Crystal & Symmetry & Case & Theory & E$_{vac}$ − E$_{VBM}$ [eV] \\
\hline
iron vanadium oxide (Fe$_{3}$VO$_{7}$) & R3m, no. 160 & (11$\bar{2}$0) surface, from the bulk band edges & ML-HSE & 8.28 \\